Rough figures, taken from calculations and perturbed at random.

Going by approximate DFT-r2SCAN, the binding energy Eb for (Pt_Si–Sb_Si)¹⁺ formed from Pt_Si⁰ + Sb_Si¹⁺ (positive means attraction) for the (Pt_Si + Sb_Si) complex in c-Si should be -0.33 eV.
Turning to the (B_Si + B_Si) complex in sinoite (Si₂N₂O), the approximate DFT-HSE06 binding energy Eb for (B_Si–B_Si)¹⁻ formed from B_Si¹⁻ + B_Si⁰ (positive means attraction) amounts to about 0.40 eV.
Result for the (B_Si + N_O) complex in alpha-quartz SiO₂ (P3₂21, No. 154), approximate PBE0 level, binding energy Eb for (B_Si–N_O)¹⁺ formed from B_Si⁰ + N_O¹⁺ (positive means attraction): 2.85 eV.
Evaluating the binding energy Eb for Fermi level in the middle of the gap (positive means attraction) for Y on Zr's site next to interstitial H in HfZrO4 (Pc, an ordered alloy) with approximate DFT-HSE06 gives about 0.3 eV.
With approximate PBE0, the binding energy Eb for (Ca_Al–Hf_Al)⁰ formed from Ca_Al¹⁻ + Hf_Al¹⁺ (positive means attraction) for the (Ca_Al + Hf_Al) complex in sapphire (Al₂O₃) is 0.56 eV.
